However they are worded, all statements below give machine-learned estimates of the named method's results, not calculations or measurements. Some random noise has been added.

The surrogate r2SCAN+rVV10 number for the interfacial work of separation (both surfaces relaxed, impurity retained by the one that binds it more strongly) of Sb(0001) on wurtzite-type ZnO(10-10) with 6.0e14 Cl atoms per square centimetre between them (remark: this method failed a lab check: a work of adhesion's change between two substrates) is about 0.6 J/m2.
Here the film-substrate work of separation (including relaxation, with the impurity remaining on the surface where it is more stable) for the NiAl(110)/Mo5Si3(101) (W5Si3 structure) interface after the addition of F impurities at 7.7e14 cm⁻² (remark: this method has passed no lab check, and failed one on pairs that react) is given by surrogate r2SCAN+rVV10 as 1.2 J/m2.
When the In(101)/Hf-ended aluminium diboride-type HfB2(0001) junction incorporating 6.5e14 S atoms per square centimetre (remark: not checked against measurements) is treated with surrogate r2SCAN, the work of separation (relaxed separated slabs minus the joined interface, per unit area, with the impurity on its preferred side) is about 0.9 J/m².
The surrogate r2SCAN+rVV10 number for the impurity-modified work of separation of the Os(0001)-on-Pt-ended PtCoO2(0001) (delafossite structure) interface carrying P at 4.2 atoms per nm² (remark: this method has passed no lab check, and failed one on pairs that react) is 4.3 J/m².
Next is a film of Os(0001) on rutile-type TiO2(100) with a sheet density of 7.4e14 F atoms per cm² at the interface (remark: this method failed a lab check: a work of adhesion's change between two substrates), where surrogate r2SCAN+rVV10 puts the relaxed interfacial work of separation at 2.13 J/m².
Applied to an overlayer of Pd(111) on spinel-type MgAl2O4(001) with 3.1 atoms of Al per square nanometre at the buried interface (remark: not checked against measurements), surrogate r2SCAN gives the relaxed adhesion energy (work per area to split the interface, minimized over which surface keeps the impurity) as 1.4 J/m2.
If surrogate r2SCAN is used for the interface between Zr(0001) and A-type sesquioxide-type La2O3(0001) containing N at 1.08 monolayer coverage (remark: not checked against measurements), the resulting relaxed interfacial work of separation is 1.2 J/m2.
